| formula | functional | remark | formation energy [eV/atom] |
|---|---|---|---|
| amorphous Ti79In9As7W5 oxide | ML-r2SCAN+rVV10 | a learned potential made the glass | -3.0 |
| non-crystalline As$_{62}$Ge$_{38}$ | ML-r2SCAN+rVV10 | a learned potential made the glass | 0.1 |
| non-crystalline Ti$_{0.71}$Bi$_{0.15}$Pb$_{0.14}$O$_{1.785}$ | ML-r2SCAN+rVV10 | a learned potential made the glass | -2.9 |
| amorphous Si59Zr28Ti13 oxide | ML-r2SCAN+rVV10 | a learned potential made the glass | -3.2 |